ML-r2SCAN gives Ba2BV3O11 (P21/c) a bulk modulus of 59 GPa.

ML-r2SCAN predicts that Re in Ta at 800 K has a segregation free energy at grain boundaries (ΔF_seg) of -0.1 eV.

ML-r2SCAN predicts that the interface between Ta3Lu and a-HfSiO4 (remark: a learned potential made the glass) has an unrelaxed W_sep of 2.6 J m-2.

ML-rev-vdW-DF2 gives the InTe(0001) surface (P-3m1) a γ_surf of 0.1 J m-2.